Approximate values from a learned model (not first-principles results):

Calculations on the (001) Bi4 Cu3 Ge2 Sn2 Ti8 surface [P1, triclinic] with ML-r2SCAN meta-GGA yield an E_ads(H) from r2SCAN of -0.4 eV.